Surrogate-model predictions

ML-predicted r2SCAN+rVV10 run on Ni(111)/B-terminated HfB2(0001) (remark: this method has passed no lab check, and failed one on pairs that react) finished: W_sep = 5.24 J m-2